{"compound": "cubic YMg(100) deposited on orthorhombic Sb2Se3(100)", "method": "ML-r2SCAN+rVV10 with HSE06 band edges", "remark": "this method failed a lab check", "hole barrier [eV]": 0.86}
{"compound": "hexagonal NbSe2(0001) deposited on tetragonal Ba2ZnN2(001)", "method": "ML-r2SCAN+rVV10 with HSE06 band edges", "remark": "this method failed a lab check", "hole barrier [eV]": 0.33}
{"compound": "Pm-3m FeNi3(111) on P-3m1 Ge2Sb2Te5(0001)", "method": "ML-r2SCAN+rVV10 with HSE06 band edges", "remark": "this method failed a lab check", "hole barrier [eV]": 0.41}
{"compound": "C49 ZrSi2(010) deposited on tetragonal ZrO2(100)", "method": "ML-r2SCAN+rVV10 with HSE06 band edges", "remark": "this method failed a lab check", "hole barrier [eV]": 4.60}